Formula	Symmetry	System	Theory	Remark	Result
ThPd3 (130) surface	Cmcm, no. 63	-	ML-RPBE	-	E_ads of CO (RPBE) -0.98 eV
1L tungsten disulfide/iron(110) interface	-	-	ML-r2SCAN+rVV10	-	unrelaxed work of adhesion 1.38 J m-2
YMoS4	P2/c, no. 13	-	ML-r2SCANh	-	estimated band gap Eg 0.62 eV
Sr21Y14Co3Si5S35	I2_12_12_1, no. 24	-	ML-r²SCAN	-	estimated band gap Eg 0.08 eV
K4CdIn12As6P4	I-43m, no. 217	-	ML-r²SCAN	-	estimated band gap Eg 0.62 eV
Na2OsBr6	R-3, no. 148	-	ML-r2SCAN+rVV10	-	hole effective mass 4.2 m0
Cr2GeAs	Pmn2_1, no. 31	-	ML-PBEsol with spin–orbit coupling	-	intrinsic resistivity at 300 K 88 μΩ cm
Tl2ZrBr6	R-3, no. 148	-	ML-r2SCAN+rVV10	-	hole effective mass 1.51 m0
NaSc2Ti4Nb4N11	P6_3mc, no. 186	-	ML-r²SCAN	-	estimated band gap Eg 0.00 eV
Al0.5Ge0.5O1.27N0.32/gallium nitride	-	-	ML-r2SCAN with hybrid band edges	a learned potential made the glass; this method failed a lab check	electron barrier from GaN into Al0.5Ge0.5O1.27N0.32 1.46 eV
75GeO2·25SiO2 glass	-	-	ML-r2SCAN+rVV10	a learned potential made the glass	ΔEf -2.03 eV per atom
RbLi2Re4AgO16 (100) surface	Pbcm, no. 57	from the bulk band edges	ML-HSE06	-	E_vac − E_VBM 7.52 eV
Ag5Cu3HP4O16	C2/c, no. 15	-	ML-r2SCAN+U	-	estimated band gap Eg 1.27 eV
1L arsenene/magnesium(10-10) interface	-	-	ML-r2SCAN+rVV10	-	unrelaxed work of adhesion 0.53 J m-2
NiSi	P2_13, no. 198	migration of the nickel interstitial, path: the easiest	ML-r2SCAN on a learned potential's paths	-	migration barrier 0.60 eV
amorphous Ni72Y28 oxynitride with 47% N	-	-	ML-r2SCAN+rVV10	a learned potential made the glass	mass density 5.65 g/cm3
MgGeO3	C2/c, no. 15	point defect N_O, in the growth that favours it most	ML-r2SCAN with HSE06 band edges	further charges may be stable	defect formation energy E^f for a mid-gap Fermi level 2.56 eV
Sr2LaCoO5	P2, no. 3	-	ML-r2SCAN+U	-	enthalpy of formation -2.77 eV per atom
tetragonal molybdenum disilicide (101)/rhombohedral KErTe2(11-20) contact, coincidence cell 4	-	-	ML-r2SCAN+rVV10 with HSE06 band edges	this method failed a lab check; 4f levels left out	Ec − EF at the interface 0.64 eV
SrGa3Ge2	P63/mmc	-	ML-r²SCAN	-	plasma frequency 4.77 eV
BiSbSe2S	C2/m, no. 12	-	ML-r2SCAN+rVV10	-	shear modulus G 15.8 GPa
interface of La0.5Y0.5Al0.5Sc0.5O3 with lanthanum scandate on SrTiO3(001)	-	-	an ML model of a dielectric-dependent hybrid with spin–orbit coupling	this method failed a lab check	electron barrier from La0.5Y0.5Al0.5Sc0.5O3 into LaScO3 -0.32 eV
monoclinic gadolinium tantalate (001) on a tetragonal Ba2ZrS4(001) substrate	-	-	ML-r2SCAN+rVV10 with HSE06 band edges	4f levels left out	hole barrier from GdTaO4 into Ba2ZrS4 -2.11 eV
As19S81 glass	-	-	ML-r2SCAN+D3	a learned potential made the glass	estimated band gap excluding tail states 2.24 eV
BaCuTaS4	P2_1/m, no. 11	neutral point defect V_Ba, Ba-rich	ML-r2SCAN+rVV10	-	formation energy 7.03 eV
L10 MgIn (110) surface	-	-	ML-r2SCAN+rVV10	-	vacuum work function 3.93 eV
Sc6MoBi2	P-62m, no. 189	-	ML-r²SCAN	-	enthalpy of formation -0.44 eV per atom
interface of Si0.25Ge0.75 with Zn0.4375Cd0.1875Mg0.375S on Si(001)	-	-	ML-HSE06 with spin–orbit coupling	this method failed a lab check	hole barrier from Si0.25Ge0.75 into Zn0.4375Cd0.1875Mg0.375S 2.26 eV
interface of GaAs0.6875Sb0.3125 with AlAs0.8125P0.1875 on Ge(110)	-	-	ML-HSE06 with spin–orbit coupling	this method failed a lab check	electron barrier from GaAs0.6875Sb0.3125 into AlAs0.8125P0.1875 -0.08 eV
1L titanium trisulfide/platinum(110) interface	-	-	ML-r2SCAN+rVV10	-	unrelaxed work of adhesion 2.06 J m-2
Rb3Yb2Ta10Ag2Pt	P-6m2, no. 187	-	ML-r²SCAN	-	B0 45.0 GPa
Cu2Nb4O11	C2/c, no. 15	-	ML-r2SCAN+rVV10	-	hole effective mass 4.8 m0